Estimates for ideal, clean interfaces

Compound; Method; Remark; Work of separation [J/m²]
Pnnm Zr2Se(100) on P21212 Pd7Se4(010); surrogate r²SCAN+rVV10; -; 2.36
P6/mmm LaGa2(10-12) on Pm-3m VRh3(100); surrogate r²SCAN+rVV10; -; 3.38
SrGeTeO₆(11-20)/BeO(10-10) interface; surrogate r²SCAN+rVV10; -; 1.11
Pnma PdGe(101) on F-43m TiNiSn(110); surrogate r²SCAN+rVV10; this method failed a lab check: work of separation; 2.75
TaS₃(10-1)/CrB(021) interface; surrogate r²SCAN+rVV10; -; 2.77
Ru(10-11)/YbHg(110) interface; surrogate r²SCAN+rVV10; -; 3.19
Nb₂GaC(0001)/PbTe(111) interface; surrogate r²SCAN+rVV10; this method failed a lab check: work of separation; 2.6
Os(10-10)/RbPrSe₂(10-14) interface; surrogate r²SCAN+rVV10; this method failed a lab check: work of separation; 1.73
CeO₂(111)/Al(111) interface; surrogate r²SCAN+rVV10; this method failed a lab check: a work of adhesion's change between two substrates; 1.8
baddeleyite-type ZrO₂(001)/Cu₃Au(111) interface; surrogate r²SCAN+rVV10; this method failed a lab check: a work of adhesion's change between two substrates; 0.9
Ta₂Si(112)/Pd(111) interface; surrogate r²SCAN+rVV10; this method has passed no lab check, and failed one on pairs that react; 4.54
Fm-3m Ca(100) on Pm-3m ZrRu(100); surrogate r²SCAN+rVV10; -; 2.74
AlAsO₄(01-12)/NaBiO₃(0001) interface; surrogate r²SCAN+rVV10; -; 0.32
YN(100)/TlCl(100) interface; surrogate r²SCAN+rVV10; -; 0.35
RuAl(110)/LiC(011) interface; surrogate r²SCAN+rVV10; this method failed a lab check: work of separation; 2.27
Al-terminated Ti₃AlC₂(0001)/CuAu(101) interface; surrogate r²SCAN+rVV10; this method has passed no lab check, and failed one on pairs that react; 2.9